Estimates from a network trained on simulations for known or invented materials (not calculations).

Formula & Symmetry & System & Theory & Remark & E_vac − E_VBM [eV] \\
\hline
I2O6Zn(1 0 0) & P21/m & from the bulk band edges & ML-hybrid DFT (HSE06) & - & 8.28 \\
C6H6BrCuNO4(0 1 1) & P21/c & from the bulk band edges & ML-DFT (r2SCAN) & - & 5.99 \\
Bi2FeO6(1 1 1) & C2/c & from the bulk band edges & ML-r2SCAN+U & - & 6.53 \\
FeMg2MnO5(0 0 1) & Pnma & from the bulk band edges & ML-r2SCAN+U & - & 5.41 \\
O7SbSm3(0 1 0) & Cmcm & from the bulk band edges & ML-DFT (r2SCAN) & 4f levels left out & 5.43 \\
BSbTe(1 0 1) & Pnma & from the bulk band edges & ML-r2SCAN+rVV10 & - & 4.58 \\
MgGa2SnAs4 & I-42m & (101) surface, from the bulk band edges & ML-hybrid DFT (HSE06) & - & 5.11 \\
Mg3Mn2N4(4 1 1) & P42/n & from the bulk band edges & ML-DFT (r2SCAN) & - & 3.83 \\
Bi2STe2(0001) & R-3m & from the bulk band edges & ML-r2SCAN+rVV10 & - & 5.21 \\
GeIn2S(1 0 1) & I-42d & from the bulk band edges & ML-r2SCAN+rVV10 & - & 4.98 \\
CsDyTe2(11-23) & R-3m & from the bulk band edges & ML-hybrid DFT (HSE06) & 4f levels left out & 4.28 \\
ordered Sn0.25Ge0.75O(1 0 0) & P213 & from the bulk band edges & ML-r2SCAN+U & - & 5.39 \\
C7H8Cl2O4 & C2 & (101) surface, from the bulk band edges & ML-r2SCAN+U & - & 6.58 \\
AsIn2O8V(1 0 0) & Pmc21 & from the bulk band edges & ML-hybrid DFT (HSE06) & - & 9.04 \\
TeZn(10-10) & P3221 & from the bulk band edges & ML-r2SCAN+rVV10 & - & 5.15 \\
AgScSrTe3(0 0 1) & Cmcm & from the bulk band edges & ML-r2SCAN+rVV10 & - & 4.70 \\
Al3CaMg2O15Sb3(0 1 0) & Cm & from the bulk band edges & ML-DFT (r2SCAN) & - & 7.56 \\
BaCr(PO4)2 & C2/m & (001) surface, from the bulk band edges & ML-r2SCAN+U & - & 3.92 \\
B2O4Zn(1 0 2) & I-4 & from the bulk band edges & ML-hybrid DFT (HSE06) & - & 8.92 \\
F5Hg2(1 0 0) & P-1 & from the bulk band edges & ML-hybrid DFT (HSE06) & - & 9.24 \\
Cl6MgV2(1 1 -1) & C2/m & from the bulk band edges & ML-hybrid DFT (HSE06) & - & 6.62 \\
B2Te2S & R-3m & (0001) surface, from the bulk band edges & ML-hybrid DFT (HSE06) & - & 5.13 \\
SnSe & Pnma & (100) surface, from the bulk band edges & ML-r2SCAN+rVV10 & - & 4.62 \\
Br5Pb2Rb(0 0 1) & I4/mcm & from the bulk band edges & ML-hybrid DFT (HSE06) & - & 5.90 \\
Br2Cl2CuK2(0 0 1) & Cmce & from the bulk band edges & ML-r2SCAN+rVV10 & - & 6.57 \\
AsBaRbS4(1 1 2) & P21/m & from the bulk band edges & ML-hybrid DFT (HSE06) & - & 5.91 \\
GeS2(1 2 0) & Ibam & from the bulk band edges & ML-hybrid DFT (HSE06) & - & 6.98 \\
NiO6Sb3(0001) & P-3 & from the bulk band edges & ML-hybrid DFT (HSE06) & - & 5.44 \\
Ba3O11S4(0 1 0) & P-1 & from the bulk band edges & ML-hybrid DFT (HSE06) & - & 6.65 \\
chalcopyrite Al0.5Ga0.5P(1 1 0) & - & from the bulk band edges & ML-hybrid DFT (HSE06) & - & 5.99 \\
BaF7Ta(1 0 -1) & P21/m & from the bulk band edges & ML-DFT (r2SCAN) & - & 9.81 \\
Ba3O9PuU2(2 0 -1) & C2/m & from the bulk band edges & ML-hybrid DFT (HSE06) & - & 2.95 \\